Neural-network predictions for known or invented materials (not first-principles results).

Task: estimate the ML-r2SCAN meta-GGA result for Sc3CoIr2 in P-3m1.
Answer: Poisson coefficient 0.29

Task: estimate the ML-r2SCAN+U result for the sodium nickel oxide Na₃Ni₂O₈ in #12.
Answer: Poisson coefficient 0.31

Q: What does ML-r2SCAN meta-GGA give for GeGa₂Sn₄ in #65?
A: The Poisson coefficient is 0.32.

Task: estimate the ML-r2SCAN meta-GGA result for intermetallic Mo₁₅Mn in #65.
Answer: Poisson coefficient 0.30

Q: What does ML-r2SCAN meta-GGA give for the vanadium cobalt indium carbide VCo₂InC in #123?
A: The Poisson coefficient is 0.27.

Q: What does ML-r2SCAN meta-GGA give for intermetallic SrCa₂Mg₇Rh₄ in #12?
A: The Poisson coefficient is 0.30.

Task: estimate the ML-r2SCAN meta-GGA result for intermetallic ZrMnZn₁₁ in #12.
Answer: Poisson coefficient 0.26

Q: What does ML-r2SCAN meta-GGA give for LaPd4Al in P-6m2?
A: The Poisson coefficient is 0.33.

Q: What does ML-r2SCAN meta-GGA give for the barium cobalt gold nitride Ba₂CoAuN in #123?
A: The Poisson coefficient is 0.29.

Q: What does ML-r2SCAN meta-GGA give for intermetallic Sc₂ZrRh₃Al₃ in #38?
A: The Poisson coefficient is 0.38.

Q: What does ML-r2SCAN+rVV10 give for IrLa₄PTe₂ in #10?
A: The Poisson coefficient is 0.30.

Q: What does ML-r2SCAN meta-GGA give for RuIr7 in Fm-3m?
A: The Poisson coefficient is 0.23.